Estimated by a model fitted to DFT

ML-predicted r2SCAN+rVV10 run on cubic TiIr3 (100) on a tetragonal Mo2B (101) substrate finished: work of separation = 6.01 J/m²
ML-predicted r2SCAN+rVV10 run on cubic PtAl (100) on an orthorhombic V3B4 (001) substrate finished: work of separation = 3.74 J/m²
ML-predicted r2SCAN+rVV10 run on hexagonal Ti2AlC (0001) on a TaN (11-20) (P-6m2) substrate finished: work of separation = 4.11 J/m²
ML-predicted r2SCAN+rVV10 run on Fm-3m NiSi2(111) on P42/mnm CrO2(100) finished: work of separation = 1.94 J/m²
ML-predicted r2SCAN+rVV10 run on face-centered cubic Pd (100) on a Co2Si-type Ni2Ge (001) substrate finished: work of separation = 3.59 J/m²
ML-predicted r2SCAN+rVV10 run on trigonal Ta2C (0001) on an orthorhombic BaI2 (001) substrate (remark: this method failed a lab check: work of separation) finished: work of separation = 0.91 J/m²
ML-predicted r2SCAN+rVV10 run on cubic VH2 (111) on a cubic YZn (111) substrate finished: work of separation = 2.13 J/m²
ML-predicted r2SCAN+rVV10 run on orthorhombic MoGe2 (101) on a hexagonal HfB2 (11-20) substrate finished: work of separation = 4.07 J/m²
ML-predicted r2SCAN+rVV10 run on Hf (0001) bonded to HfSi (111) (FeB type) (remark: this method has passed no lab check, and failed one on pairs that react) finished: work of separation = 3.61 J/m²
ML-predicted r2SCAN+rVV10 run on hexagonal CaP (10-10) on a cubic AlP (110) substrate finished: work of separation = 1.24 J/m²
ML-predicted r2SCAN+rVV10 run on La (001) bonded to Al-terminated Ti2AlC (0001) (211 MAX type) (remark: this method has passed no lab check, and failed one on pairs that react) finished: work of separation = 1.95 J/m²
ML-predicted r2SCAN+rVV10 run on cubic FeCo (110) on a zircon-type NbBO4 (100) substrate (remark: this method failed a lab check: work of separation) finished: work of separation = 1.56 J/m²
ML-predicted r2SCAN+rVV10 run on cubic V3Sn (111) on a hexagonal Sc5Si3 (0001) substrate finished: work of separation = 3.18 J/m²
ML-predicted r2SCAN+rVV10 run on orthorhombic NiGe (001) on an orthorhombic GeAsSe (001) substrate (remark: this method failed a lab check: work of separation) finished: work of separation = 0.7 J/m²
ML-predicted r2SCAN+rVV10 run on cubic Laves phase MgCu2 (110) on a rhombohedral RbLuS2 (10-14) substrate (remark: this method failed a lab check: work of separation) finished: work of separation = 1.04 J/m²
ML-predicted r2SCAN+rVV10 run on orthorhombic Te2SO7 (010) on a β-BeO2H2 (001) substrate finished: work of separation = 0.41 J/m²